Output of a DFT surrogate for possibly hypothetical materials

ML-r2SCAN meta-GGA run on ScNiSi on SiGe(001) finished: energy per unit interface area = 0.8 J m⁻²
ML-r2SCAN meta-GGA run on MoAl₅/InGaAs₂ (001) Schottky junction finished: energy per unit interface area = 1.0 J m⁻²
ML-r2SCAN meta-GGA run on HfSi₂/ZnO (0001) Schottky junction finished: energy per unit interface area = -3.1 J m⁻²
ML-r2SCAN meta-GGA run on YZn12 on AlP(001) finished: energy per unit interface area = 0.8 J m⁻²
ML-r2SCAN meta-GGA run on MoIr/SiGe (110) Schottky junction finished: energy per unit interface area = 0.5 J m⁻²
ML-r2SCAN meta-GGA run on Tl on 4H-SiC(0001) finished: energy per unit interface area = 2.2 J m⁻²
ML-r2SCAN meta-GGA run on VNi₂Ga/H-terminated diamond (111) Schottky junction finished: energy per unit interface area = 0.5 J m⁻²
ML-r2SCAN meta-GGA run on AuGa2 on 6H-SiC(000-1) finished: energy per unit interface area = 1.6 J m⁻²